Surrogate-model predictions

ML-r2SCAN+rVV10 predicts that hexagonal osmium (101̄0)/hexagonal Nb₃Se₄ (112̄0) has an interfacial work of separation of 2.15 J/m2.
ML-r2SCAN+rVV10 gives the interface between aluminum (111) and calcium tungstate (112) (remark: this method failed a lab check: a work of adhesion's change between two substrates) an interfacial work of separation of 0.65 J/m2.
ML-r2SCAN+rVV10 gives tetragonal dimolybdenum nitride (001)/tetragonal cobalt distannide (110) an interfacial work of separation of 2.13 J/m2.
ML-r2SCAN+rVV10 predicts that rhombohedral PdCoO₂ (0001)/hexagonal La₁₀Si₈O₃ (101̄0) has an interfacial work of separation of 4.14 J/m2.